Calculated results with some random noise added

## α-Al2O3, 1NN complex of a single Zn atom replacing Al with one Zn atom in place of a host Al atom
approximate HSE06 results
binding energy of the pair in charge state +2: 0.06 eV

## m-HfO2, Si_Hf substitution paired with substitutional zirconium on the hafnium sublattice
approximate HSE06 results
neutral-state association energy: 0.53 eV

## 4H-SiC, Mg on Si's site next to interstitial C
approximate HSE06 results
remark: Mg_Si–C_i can rearrange into a lower defect
defect-pair binding energy for Mg_Si(-2) + C_i(0) → Mg_Si–C_i(-2): 0.9 eV

## wurtzite GaN in P63mc, C on N's site next to Li on Ga's site
approximate HSE06 results
remark: C_N–Li_Ga(+3) can rearrange into a lower defect; C_N–Li_Ga can rearrange into a lower defect; the host may rearrange around C_N(+3)
binding energy (attraction positive) for C_N(+3) + Li_Ga(0) → C_N–Li_Ga(+3): 5.93 eV